Estimates from a network trained on simulations for possibly hypothetical materials (not first-principles results).

ML-r²SCAN, against HSE06's band edges predicts that interstitial H (H_i) in Be2CdSe3 in Fdd2, no. 43 has an ionisation energy of the defect's deepest level with respect to the closer band edge of 1.44 eV.